Learned estimates of DFT results for materials that may not exist (not calculations)

At the ML-r²SCAN level, Va(Pt)^{×} in orthorhombic CsPtSi in No. 62 (under platinum-rich conditions) shows a formation energy of 2.25 eV.

At the ML-r2SCAN+rVV10 level, the (111) surface of Lu8TeBr22 in C222 (from the bulk band edges) shows an ionization energy of 6.86 eV.

At the ML-r²SCAN level, the (111) surface of Na3PSe4 in I-43m (from the bulk band edges) shows an ionization energy of 4.66 eV.

According to ML-r2SCAN+rVV10 with HSE06 band edges, 1L phosphorene/TaN(100) (remark: this method failed a lab check) has an E_c − E_F at the interface of 0.36 eV.

At the ML-r²SCAN level, tetragonal CaCoIrP2 in No. 119 shows a rigidity modulus of 74 GPa.

At the ML-r²SCAN level, trigonal Ba6In3Si9Pb2S4 in No. 164 shows a rigidity modulus of 31.6 GPa.

According to ML-r2SCAN with HSE06 band edges, PtSb on Ge(111) (remark: this method failed a lab check) has an E_c − E_F at the interface of 0.70 eV.

According to ML-r2SCAN+rVV10, glassy Ge42Sb18Se40 (remark: a learned potential made the glass) has an E of 33.1 GPa.